Estimated by a model fitted to DFT

Calculations on RbDyS₂(101̄4) [R3̄m] on KLuS₂(101̄4) [R3̄m] with surrogate r2SCAN+rVV10 yield an ideal work of separation of 1.15 J/m2.
Calculations on ThRh₃(100) [Pm3̄m] on ZnSnAs₂(100) [I4̄2d] with surrogate r2SCAN+rVV10 (remark: this method failed a lab check: work of separation) yield an ideal work of separation of 4.03 J/m2.
With surrogate r2SCAN+rVV10, we obtain for AgScO₂(011̄2) [R3̄m] on NaCl(100) [Fm3̄m] an ideal work of separation of 0.45 J/m2.
With surrogate r2SCAN+rVV10, we obtain for Pnma NiSi(111) on Cmcm CaAg(010) an ideal work of separation of 2.24 J/m2.
Calculations on N-ended TaN(112̄1) (ε-TaN structure) covered by Ag(001) with surrogate r2SCAN+rVV10 (remark: this method has passed no lab check, and failed one on pairs that react) yield an ideal work of separation of 1.68 J/m2.
With surrogate r2SCAN+rVV10, we obtain for WC(101̄1) [P6̄m2] on SrHg(111) [Pm3̄m] an ideal work of separation of 1.91 J/m2.
Calculations on Hf₂S(0001) [P6₃/mmc] on YbIn(110) [Pm3̄m] with surrogate r2SCAN+rVV10 yield an ideal work of separation of 2.71 J/m2.
Calculations on Pm-3n V3Ge(110) on Fd-3m LuIr2(110) with surrogate r2SCAN+rVV10 yield an ideal work of separation of 5.74 J/m2.